We used a machine-learned model to estimate what the named method would give for every value below; these are not calculations or measurements. Some random noise has been added.

The value we adopt for the ML-HSE06 binding energy (positive if they attract) (between neutral defects) of iron at the tungsten position paired with oxygen at the selenium position in 2H-WSe2 is -0.2 eV.
With the ML-HSE06 functional, the defect-pair binding energy for the first-neighbour pair formed by molybdenum at a site normally held by W and silicon at a site normally held by S in single-layer tungsten disulfide (remark: all defects neutral) works out to 0.83 eV.
In the case of the vanadium interstitial next to the Mn interstitial in 2H-WSe₂ (P6₃/mmc, hexagonal), the binding energy (positive if they attract) (between neutral defects) from ML-HSE06 is about 2.48 eV.
In the ML-HSE06 description of the Si–Li complex (Si(O)–Li(i)) in cubic Sc2O3 (Ia-3, no. 206), the association energy (neutral defects, positive = bound) is 2.5 eV.
Question: For the antimony-silver pair (Sb_O–Ag_i) in rutile tin dioxide (P42/mnm), what is the binding energy (positive if they attract) (between neutral defects) in ML-HSE06? Answer: 1.50 eV.
ML-HSE06 binding energy Eb for neutral pair from neutral constituents (energy released on pairing) for B on Al's site next to Ta on Al's site in wurtzite AlN (P63mc): 1.14 eV.
According to ML-HSE06, the pair binding energy (neutral pair from neutral constituents, isolated defects minus complex) for Ge on Ca's site next to interstitial Ni in CaF2 (Fm-3m) equals 2.4 eV.
Entry for the fluorine–platinum complex (FO–PtAl) in corundum (alumina): ML-HSE06 association energy for neutral defects (energy cost of separating the pair) = 0.9 eV.
For the phosphorus-ruthenium pair (P_O–Ru_i) in Cu2O (Pn-3m, No. 224), the E_bind (neutral defects, positive if bound) at the ML-HSE06 level of theory is 2.4 eV.
Result for the Fe_i-Al_Zn complex in zinc-blende ZnTe, ML-HSE06 level, pair binding energy for neutral pair from neutral constituents (energy cost of separating the pair): 0.36 eV.
The binding energy (positive if they attract) (between neutral defects) that ML-HSE06 assigns to interstitial Hf next to interstitial Li in wurtzite AlN (P63mc) is 0.1 eV.
Density functional theory with ML-HSE06 puts the binding energy Eb (> 0 is attractive) for neutral pair from neutral constituents for a complex of molybdenum in an interstitial position and a cadmium vacancy in zincblende CdTe at 3.4 eV.
